Machine-learning estimates, not calculations

wurtzite AlN [P63mc], Li at a site normally held by Al next to the Fe-on-Al substitution / ML-HSE06 / pair binding energy for a Fermi level at the valence band's top 0.01 eV
BN [F-43m], single Al atom replacing B next to substitutional Sn on the B site / surrogate HSE06 / binding energy for E_F pinned at the conduction band's bottom 0.38 eV
HfO2, Cr on interstitial sites in charge state +2, monoclinic / surrogate r2SCAN / energy barrier for diffusion (excluding formation) 3 eV
zinc-blende GaAs, Zr at a site normally held by Ga paired with a vacancy left by a missing As atom at nearest-neighbour distance / ML-estimated HSE06 (remark: shallow levels aren't counted) / 0/-1 level relative to the VBM 1.08 eV
alpha-GaN, Sc on Ga's site next to Te on N's site / ML-estimated HSE06 / binding energy in the neutral charge state 0.1 eV
C [Fd-3m], O migration by the interstitial mechanism, diamond-cubic, charge -2 / ML-predicted r2SCAN / kinetic barrier to long-range diffusion 2.37 eV
Si-I, first-neighbour pair formed by the N-on-Si substitution and one I atom in place of a host Si atom / surrogate HSE06 (remark: shallow levels aren't counted) / (+2/+1) level measured from the valence band maximum 0.78 eV
HfZrO4 [Pc], substitutional Li on the Zr sublattice beside substitutional Fe on the Hf sublattice, an ordered alloy / ML-predicted HSE06 (remark: shallow levels aren't counted) / transition level above valence band (0/-1) 1.05 eV
alpha-Al2O3 [R-3c], one Zr atom in place of a host Al atom and the Be-on-Al substitution on neighbouring sites / ML-estimated HSE06 (remark: shallow levels aren't counted) / transition level above valence band (+2/+1) 0.49 eV
zinc-blende ZnTe, Hf in interstitial configuration carrying total charge +4 / ML-r2SCAN / energy barrier for diffusion (excluding formation) 1.58 eV
β-Si3N4, single Zn atom replacing Si paired with a single Li interstitial at nearest-neighbour distance / ML-HSE06 / energy lowering upon pairing, Zn_Si(-2) + Li_i(+1) → Zn_Si–Li_i(-1) 1.75 eV
β-Ga2O3, 1NN complex of one Hf atom in place of a host Ga atom with substitutional Si on the O site / surrogate HSE06 / binding energy of the complex formed via Hf_Ga(+1) + Si_O(+2) → Hf_Ga–Si_O(+3) -0.93 eV
baddeleyite (ZrO2), Nb on Zr's site next to W on Zr's site / estimated HSE06 (remark: shallow levels aren't counted) / ε(+1/0) referenced to the valence band edge 3.78 eV
cassiterite (SnO2), Br on O's site next to Sr on Sn's site / estimated HSE06 / binding energy (attraction positive) for Br_O(+1) + Sr_Sn(-2) → Br_O–Sr_Sn(-1) 1.27 eV
4H-SiC [P63mc], one Cu atom in an interstitial position immediately neighbouring a single As atom replacing Si / ML-estimated HSE06 / binding energy (positive if they attract) (As_Si(+1) + Cu_i(+1) → As_Si–Cu_i(+2)) -0.44 eV
zinc-blende GaSb [F-43m], complex of oxygen on the antimony site and a V_Ga vacancy / surrogate HSE06 (remark: shallow levels aren't counted) / -1/-2 ionization level above the VBM 0.22 eV
zinc-blende GaP, diffusing Te interstitials carrying total charge 0 / surrogate r2SCAN / diffusion barrier 1.03 eV
rock-salt MgO, Fe interstitial beside Cd in place of one Mg atom / ML-predicted HSE06 (remark: shallow levels aren't counted) / thermodynamic +3/+2 level above the valence band 1.36 eV
alpha-quartz GeO2 [P3121], barium in place of one germanium atom next to a H_i interstitial / estimated HSE06 (remark: shallow levels aren't counted) / +1/0 ionization level above the VBM 1.74 eV
α-quartz SiO2 [P3221], Ga_Si-Sn_Si pair / ML-HSE06 / Fermi-level-dependent binding energy at the valence band's top 0.17 eV
hafnon, HfSiO4, C_O-Sn_Hf complex / estimated HSE06 / pair binding energy at total charge -4 -1.07 eV
orthorhombic YF3, +1 state of Sb interstitial / surrogate HSE06 / long-range migration barrier 0.92 eV
zinc-blende InP [F-43m], one B atom in place of a host In atom directly beside C substituting for P / ML-predicted HSE06 / reaction energy gain for B_In(0) + C_P(-1) + 3 h⁺ → B_In–C_P(+2) -0.1 eV
hexagonal La2O3 [P-3m1], Cl interstitial paired with a Cr atom at an interstitial site / ML-estimated HSE06 / binding energy (positive if they attract) (Cl_i(-1) + Cr_i(-1) → Cl_i–Cr_i(-2)) 0.39 eV